Machine-learning estimates for known or invented materials (not simulated directly):

Q: What does ML-r²SCAN+U shifted to the HSE06 gap give for orthorhombic CrCuCsF₆ (Imma)?
A: The direct absorption onset at α = 1 μm⁻¹ is 4.1 eV.

Task: estimate the ML-r²SCAN shifted to the HSE06 gap result for monoclinic LiUO₅Bi (P2₁/c).
Answer: direct absorption onset at α = 1 μm⁻¹ 3.9 eV

Q: What does ML-r²SCAN shifted to the HSE06 gap give for rhombohedral LaAlF₆ (R-3)?
A: The direct absorption onset at α = 1 μm⁻¹ is 9.5 eV.

Task: estimate the ML-r²SCAN+rVV10 shifted to the HSE06 gap result for Ag2KBP2 (C2/c).
Answer: direct absorption onset at α = 1 μm⁻¹ 2.0 eV

Q: What does ML-r²SCAN shifted to the HSE06 gap give for monoclinic NaRaGeO₄H (P2₁)?
A: The direct absorption onset at α = 1 μm⁻¹ is 5.4 eV.

Task: estimate the ML-r²SCAN shifted to the HSE06 gap result for trigonal Mg₂CaF₆ (P-31m).
Answer: direct absorption onset at α = 1 μm⁻¹ 9.6 eV

Q: What does ML-r²SCAN+U shifted to the HSE06 gap give for hexagonal BiMnCaBaF₁₀ (P6₃mc)?
A: The direct absorption onset at α = 1 μm⁻¹ is 4.0 eV.

Q: What does ML-r²SCAN shifted to the HSE06 gap give for monoclinic Cu₃Rb₂O₆ (P2/m)?
A: The direct absorption onset at α = 1 μm⁻¹ is 2.0 eV.

Task: estimate the ML-r²SCAN+U shifted to the HSE06 gap result for orthorhombic FeMn₃Sb₂O₁₁ (P2₁2₁2₁).
Answer: direct absorption onset at α = 1 μm⁻¹ 2.4 eV

Task: estimate the ML-r²SCAN+rVV10 shifted to the HSE06 gap result for monoclinic C₁₁H₁₆Cl₂As₂OPd (C2).
Answer: direct absorption onset at α = 1 μm⁻¹ 3.6 eV

Task: estimate the ML-r²SCAN shifted to the HSE06 gap result for BaGaIO6 (P312).
Answer: direct absorption onset at α = 1 μm⁻¹ 5.1 eV

Q: What does ML-r²SCAN shifted to the HSE06 gap give for monoclinic V₂Ta₂SrO₁₁ (Cm)?
A: The direct absorption onset at α = 1 μm⁻¹ is 4.4 eV.